About these data: all values are estimated by a machine-learned model of the named method and are neither calculated nor measured. Some random noise has been added.

The surrogate HSE prediction for the incremental binding energy (separate cluster and interstitial minus the combined complex, all neutral) of a single BV defect in diamond cubic Si (Fd-3m) with an extra S atom between lattice sites attached is 5.7 eV.
Method: surrogate HSE; property: binding energy (positive if they attract) (between neutral defects); structure: Mg on Ge's site next to interstitial Fe in zinc-blende SiGe (F-43m, an ordered alloy); value: 2.33 eV.
Q: What is the surrogate HSE association energy for neutral pair from neutral constituents (positive means attraction) for a B_Si-Ru_Si pair in elemental silicon? A: 0.2 eV.
If surrogate HSE is used for the (Fe_i–Hf_i) defect complex in zinc-blende SiGe (ordered alloy), the resulting association energy for neutral pair from neutral constituents (energy cost of separating the pair) is 1.2 eV.
In this work, the complex binding energy (neutral pair from neutral constituents, > 0 is attractive) for Co on Si's site next to interstitial Pt in diamond cubic Si (Fd-3m) at the surrogate HSE level is 1.8 eV.
